{"formula": "hexagonal La3RhFe3Sn2", "sg": "P-62m", "xc": "ML-DFT-r2SCAN", "electronic DOS at the Fermi energy [per eV per atom]": 0.657}
{"formula": "Al5SnSi2", "sg": "Pbam", "xc": "ML-DFT-r2SCAN", "electronic DOS at the Fermi energy [per eV per atom]": 0.375}
{"formula": "orthorhombic HfNi6Ga6", "sg": "Imm2", "xc": "ML-DFT-r2SCAN", "electronic DOS at the Fermi energy [per eV per atom]": 0.483}
{"formula": "rhombohedral Al2Fe3Zn3", "sg": "R3m", "xc": "ML-DFT-r2SCAN", "electronic DOS at the Fermi energy [per eV per atom]": 0.392}
{"formula": "ZrPd6Al6", "sg": "Immm", "xc": "ML-DFT-r2SCAN", "electronic DOS at the Fermi energy [per eV per atom]": 0.411}
{"formula": "orthorhombic Mn12Cr5SbAs9Rh12", "sg": "Immm", "xc": "ML-DFT-r2SCAN", "electronic DOS at the Fermi energy [per eV per atom]": 0.347}
{"formula": "La3CoAl3", "sg": "C2/m", "xc": "ML-DFT-r2SCAN", "electronic DOS at the Fermi energy [per eV per atom]": 0.676}
{"formula": "Pd2InGa", "sg": "P63/mmc", "xc": "ML-DFT-r2SCAN", "electronic DOS at the Fermi energy [per eV per atom]": 0.295}
{"formula": "rhombohedral Sc4Pt5Sn6", "sg": "R3m", "xc": "ML-DFT-r2SCAN", "electronic DOS at the Fermi energy [per eV per atom]": 0.471}
{"formula": "HoNiIn", "sg": "P-62m", "xc": "ML-DFT-r2SCAN", "electronic DOS at the Fermi energy [per eV per atom]": 0.85}
{"formula": "rhombohedral Ba2Cu2Pd15", "sg": "R-3m", "xc": "ML-DFT-r2SCAN", "electronic DOS at the Fermi energy [per eV per atom]": 1.07}
{"formula": "orthorhombic LaMn2Ga6", "sg": "Immm", "xc": "ML-DFT-r2SCAN", "electronic DOS at the Fermi energy [per eV per atom]": 0.355}